{"formula": "CuZnO2", "sg": "Cmme", "xc": "ML-r²SCAN and HSE06", "static dielectric constant": 10.6}
{"formula": "aluminum titanium niobium oxide AlTiNbO6", "sg": "Cm, no. 8", "xc": "ML-r²SCANh", "static dielectric constant": 28.4}
{"formula": "Ti4VSnNO15", "sg": "Pca2_1, no. 29", "xc": "ML-r²SCAN+U and HSE06", "static dielectric constant": 24.6}
{"formula": "Rb3Fe10CoSi4O22", "sg": "P-1, no. 2", "xc": "ML-r²SCAN+U and HSE06", "static dielectric constant": 9.3}